# Estimates from a network trained on simulations for possibly hypothetical materials

Hf$_{3}$GeO$_{8}$ [P$\bar{4}$3m] by ML-r²SCAN (remark: without LO-TO splitting) => highest Γ-point phonon frequency 776 1/cm
K$_{2}$GeTi$_{6}$O$_{15}$ [R$\bar{3}$m] by ML-r²SCAN => electron band mass 4 m_0
Pm-3m ScAl3(100) on Fm-3m K2S(110), fit 2 by ML-r2SCAN+rVV10 with HSE06 band edges (remark: this method failed a lab check) => φ$_{Bn}$ 0.5 eV
HfW$_{2}$N$_{4}$ [Pmc2$_{1}$], W–Hf antisite pair, charge: 0 by ML-r²SCAN => antisite pair formation energy (nearby sites) 3.8 eV